| Formula | Symmetry | Functional | Result |
|---|---|---|---|
| Rb2SiP2 | Ibam, #72 | ML-r²SCAN and r²SCAN+rVV10 | electronic permittivity 5.0 |
| TaAg3Te4 | P-43m, #215 | ML-r2SCAN | electronic permittivity by r2SCAN 6.6 |
| K2GeSb2 | Ibam, #72 | ML-HSE06, on the structure from r²SCAN+rVV10 | electronic permittivity in HSE06 7.1 |
| ZnBaAs2O5 | Cmcm, #63 | ML-r2SCAN | electronic permittivity by r2SCAN 3.5 |
| C8H6O5Zn | C2/c, #15 | ML-HSE06 | electronic permittivity 2.8 |
| SrTb2Si3O10 | P-1 | ML-r2SCAN | electronic permittivity 3.1 |
| PbSnF8 | C2, #5 | ML-HSE06 | electronic permittivity 2.5 |
| W2InCrO8 | C2/c, #15 | ML-r2SCAN | electronic permittivity 6.5 |